1. C10H4Br4N2O2 [C2/c]: ML-HSE06 estimated band gap E_g 3.46 eV
2. Mn8Ga3Pd9 [I4/mmm, no. 139]: ML-PBEsol resistivity ρ at 300 K 24.2 micro-ohm cm
3. Zr6AlSb4Se9 [Fmm2]: ML-r²SCAN+rVV10 plasma frequency ω_p 2.42 eV
4. Fm-3m RbCl(100) on F-43m GaP(110): ML-r²SCAN+rVV10 with HSE06 band edges valence-band offset (RbCl minus GaP) -2.34 eV
5. (010)-oriented LiVSi2O6 pyroxene surface: ML-r²SCAN+U E_surf 1.18 J/m2
6. (0001)-oriented Ce2Si3Sn5B12Ir12 surface [P3m1, no. 156]: ML-RPBE ΔE_S (RPBE) -0.52 eV
7. (01-12)-oriented Zr3B3N surface [R3m, no. 160]: ML-r2SCAN electron work function 3.29 eV
8. GeCa7Al16O32 [P-43m, no. 215]: ML-HSE06 estimated band gap E_g 3.93 eV
9. CsNH2 [P21/m, no. 11]: ML-r2SCAN formation enthalpy -0.41 eV atom⁻¹
10. ErAs contact to diamond(001): ML-r²SCAN with HSE06 band edges (remark: this method failed a lab check; 4f levels left out) n-SBH 4.33 eV
11. Fd-3m Lu2Sn2O7(110) on P63/mmc BN(0001): ML-r²SCAN+rVV10 (remark: this method failed a lab check) interface separation energy 0.29 J/m2
12. Sr9Sc2Si6O24 [R-3, no. 148]: ML-HSE06 estimated band gap E_g 6.42 eV
13. MgCl2(0001) [P-3m1]/Al5C3N(0001) [P63/mmc]: ML-r²SCAN+rVV10 (remark: this method failed a lab check) interface separation energy 0.24 J/m2
14. BaMn3S4 [P2/c], temperature: 300: ML-r2SCAN direction-averaged phonon thermal conductivity of the isotopically pure crystal at 300 K from the Boltzmann transport equation with r2SCAN 1.23 W m-1 K-1
15. junction between In0.4375Ga0.5625As0.625P0.375 and ZnSe0.4375S0.5625, strained to GaAs (001): ML-HSE06 + SOC (remark: this method failed a lab check) valence-band offset (In0.4375Ga0.5625As0.625P0.375 minus ZnS0.5625Se0.4375) 1.04 eV
16. Ca5LaSc5Pt12 [Immm]: ML-MS2 estimated band gap E_g 0.00 eV
17. glassy MgO–Ga2O3–Al2O3 (83 mol% MgO, 10.5 mol% Ga2O3, 6.4 mol% Al2O3): ML-r²SCAN+rVV10 (remark: a learned potential made the glass) Young's modulus 124 GPa
18. YNbO4 [C2/c, no. 15], Nb antisite on the Y site (Nb_{Y}): ML-r²SCAN with HSE06 band edges (remark: further charges may be stable) ε(+/0) − E_v 4.11 eV
19. TbSCl [P21/c]: ML-r2SCAN effective mass of holes 0.98 m₀
20. TaMo4Cr [Cmmm]: ML-r2SCAN G 116 GPa
21. VGe2 contact to InAlAs2(110): ML-r²SCAN with HSE06 band edges (remark: this method failed a lab check) n-SBH 0.53 eV
22. WSe2(0001) [P63/mmc] covered by RbBr(110) [Fm-3m]: ML-r²SCAN+rVV10 with HSE06 band edges valence-band offset (RbBr minus WSe2) -1.53 eV
23. (010)-oriented Sr3Nb2W4O15 surface [Imm2, no. 44]: ML-r2SCAN E_surf 1.22 J/m2
24. ZrGeSi [P-6m2, no. 187]: ML-r2SCAN G 58 GPa